Surrogate-model predictions

Compound & Space group & Case & Method & Remark & Result \\
\hline
bixbyite In2O3 & Ia-3 & Be_In-N_O pair & ML-HSE06 & - & reaction energy gain for Be_In(0) + N_O(+3) → Be_In–N_O(+3) 2.91 eV \\
β-Si3N4 & - & one C atom in place of a host Si atom and Mg substituting for Si side by side & surrogate HSE06 & - & binding energy for E_F pinned at the valence band's top 1.54 eV \\
bixbyite Sc2O3 & - & Cd on the Sc sublattice in the first coordination shell of substitutional Zr on the Sc site & ML-predicted HSE06 & - & energy gain upon Cd_Sc(-1) + Zr_Sc(-1) → Cd_Sc–Zr_Sc(-2) -0.05 eV \\
rock-salt MgO & - & Sr replacing a Mg atom paired with a H interstitial & ML-estimated HSE06 & shallow levels aren't counted & transition level above valence band (+1/-1) 4.78 eV \\
low quartz (SiO2) & - & O_i interstitial beside lutetium on the silicon site & estimated HSE06 & shallow levels aren't counted & thermodynamic charge transition level (-1/-3) from the valence band 5.11 eV \\
cuprite Cu2O & - & substitutional Cd on the Cu sublattice paired with a Sc_Cu substitution & ML-HSE06 & - & binding energy of the complex formed via Cd_Cu(+1) + Sc_Cu(+2) → Cd_Cu–Sc_Cu(+3) -0.75 eV \\
wurtzite AlN & - & +3 state of vacancy-mediated P_N (V_N partner) & ML-estimated r2SCAN & - & long-range migration barrier 3.18 eV \\
m-ZrO2 & - & substitutional K on the Zr site and Mg substituting for Zr side by side & ML-estimated HSE06 & - & charge-conserving binding energy for K_Zr(-1) + Mg_Zr(-2) → K_Zr–Mg_Zr(-3) 1 eV \\
SiC & P63mc & vanadium migration by the vacancy mechanism, 4H, on Si's site, paired with a vacancy of Si, charge 0 & ML-r2SCAN & - & migration barrier 4.9 eV \\
CdTe & F-43m & Co in interstitial configuration [0], zinc-blende & surrogate r2SCAN & - & migration barrier 0.43 eV \\
wurtzite ZnO & P63mc & C on O's site next to P on Zn's site & estimated HSE06 & - & binding energy of the complex formed via C_O(0) + P_Zn(+1) → C_O–P_Zn(+1) 2.2 eV \\
α-Al2O3 & - & nearest-neighbor pair of substitutional Y on the Al sublattice and a Hf atom occupying an Al site & ML-predicted HSE06 & - & neutral complex dissociation energy 0.5 eV \\